crystal	symmetry	system	method	remark	result
Cu2HfTe4	R-3m	-	ML-HSE06	-	estimated bandgap 0.0 eV
ClF6U2	C2/m	-	ML-r2SCAN+U	-	heat of formation -3.8 eV per atom
NaY2Al7C7	P63/mmc	-	ML-r2SCAN	-	bulk modulus B0 136 GPa
MoNaSSe	P-1	-	ML-r2SCAN	without LO-TO splitting	highest phonon wavenumber at q = 0 (without LO–TO splitting) 365 cm-1
KNbO3/LaAlO3 on SrTiO3(001)	-	-	an ML model of a dielectric-dependent hybrid + SOC	this method failed a lab check	VBO (first layer − the second layer) 0.0 eV
(110)-oriented Co6Ge4Si2Sr3 surface	P2	-	ML-r2SCAN	-	work function 3.0 eV
amorphous S96Sc4 oxynitride with 30% N	-	-	ML-r2SCAN	a learned potential made the glass	estimated band gap including tail states 2.9 eV
C12H12N2O2	P21/c	-	ML-r2SCAN	-	mh 7 m0
(001)-oriented Ag4Cd2Sm surface	I4/mmm	-	ML-r2SCAN	-	work function 3.9 eV
P2Se6SmTl	P2_1	-	ML-r2SCAN+rVV10	-	mh 1.1 m0
Ni(001) on MoSi-ended Mo3Si(001) (A15 structure)	-	-	ML-r2SCAN+rVV10	this method failed a lab check	ideal work of separation 4.5 J/m2
monolayer ZrNCl on ZrSiSe	-	-	ML-r2SCAN+rVV10	-	unrelaxed separation energy per unit area 0.2 J/m2
interface between Al3Sc (111) and WO3 (−101)	-	-	ML-r2SCAN+rVV10 with HSE06 band edges	-	electron injection barrier -0.1 eV
amorphous Al–Zr–O–N (22.5 at.% Al, 19.2 at.% Zr, 30.9 at.% O and 27.4 at.% N)	-	-	ML-r2SCAN with HSE06's shift	a learned potential made the glass; this method failed a lab check	estimated optical gap E_opt from Tauc extrapolation 3.5 eV
CaFeKP4Ru3	Imm2	-	ML-r2SCAN	-	intrinsic resistivity at 300 K 39 uOhm cm
SrCaAu2	Pmma	(001) surface	ML-r2SCAN	-	r²SCAN adsorption energy of S -2.2 eV